TaCrPtO6 [P42nm, #102] was studied in ML-PBEsol+U, where its static dielectric constant equals 17.4.

Sn2Nb2Pa2La2O15 [P-1, #2] was studied in ML-DFT-r2SCAN, where its static dielectric constant equals 32.3.

Ga2SrGeSiO8 [P-1, #2] was studied in ML-DFT-r2SCAN, where its static dielectric constant equals 8.2.

NiGeB2O6 [R-3, #148] was studied in ML-r2SCAN+U and HSE06, where its static dielectric constant equals 8.2.

Ti2BiF9 [C2, #5] was studied in ML-r2SCAN+U and HSE06, where its static dielectric constant equals 9.7.

Within ML-r2SCAN0, ZnF2 [P3121] is found to have a static dielectric constant of 5.70.

Ag2CdGeTe4 [I-42m] was studied in ML-r2SCAN and r2SCAN+rVV10, where its static dielectric constant equals 14.2.

Al5Sb4P [I-4, #82] was studied in ML-HSEsol, where its static dielectric constant equals 11.0.

Within ML-HSEsol, Ba2SiSe4 [Pnma, #62] is found to have a static dielectric constant of 15.6.

Within ML-DFT-r2SCAN, Al5AsAu2S7 [P21] is found to have a static dielectric constant of 8.8.

GaBiSe3 [Cm, #8] was studied in ML-DFT-r2SCAN, where its static dielectric constant equals 23.5.

Within ML-r2SCAN+U and HSE06, Ta2FeMg2O8 [C2/c, #15] is found to have a static dielectric constant of 14.4.

Ga3Si [P-4m2, #115] was studied in ML-r2SCANh, where its static dielectric constant equals 17.8.

MnMgBi2O6 [R3, #146] was studied in ML-r2SCAN+U and HSE06, where its static dielectric constant equals 38.7.

B13N11 [C2/m] was studied in ML-r2SCAN and r2SCAN+rVV10, where its static dielectric constant equals 6.49.

Within ML-r2SCAN and r2SCAN+rVV10, AgBi2O6P [Pna21, #33] is found to have a static dielectric constant of 24.9.

Within ML-DFT-r2SCAN, Ag2B2Se3S [C2, #5] is found to have a static dielectric constant of 10.2.

Within ML-r2SCANh, Mg2SrRaSb2As [P-3m1, #164] is found to have a static dielectric constant of 14.2.

Within ML-r2SCAN, with HSE06's ε∞, Mn3WO6 [R-3] is found to have a static dielectric constant of 31.4.

Within ML-DFT-r2SCAN, Ge2O4C [P212121, #19] is found to have a static dielectric constant of 9.1.

SrInRhWO6 [P-1] was studied in ML-r2SCAN+U and HSE06, where its static dielectric constant equals 22.5.

NiCuLiF6 [P42nm, #102] was studied in ML-r2SCAN+U and HSE06, where its static dielectric constant equals 7.0.

Within ML-r2SCANh, MoLa3O6 [I-4, #82] is found to have a static dielectric constant of 17.0.

Within ML-r2SCAN and r2SCAN+rVV10, Bi2KCsSe4 [Pbca, #61] is found to have a static dielectric constant of 23.3.

NiFr2O2 [I4/mmm, #139] was studied in ML-r2SCAN+U and HSE06, where its static dielectric constant equals 8.5.

BeHgS2 [Pna21, #33] was studied in ML-DFT-r2SCAN, where its static dielectric constant equals 13.2.

CaMnNI [Pmmn] was studied in ML-DFT-r2SCAN, where its static dielectric constant equals 10.8.

Within ML-DFT-r2SCAN, Mg4Sb2O9 [P-1, #2] is found to have a static dielectric constant of 9.7.

Within ML-DFT-r2SCAN, silver potassium nitrate (KAg(NO3)2) [Pca21, #29] is found to have a static dielectric constant of 5.83.

La3LuO6 [R-3, #148] was studied in ML-DFT-r2SCAN, where its static dielectric constant equals 16.2.

Within ML-DFT-r2SCAN, iron diphosphide (FeP2) [Pnnm, #58] is found to have a static dielectric constant of 29.8.

Hf2Cu2O5 [P-1, #2] was studied in ML-DFT-HSE06, where its static dielectric constant equals 13.2.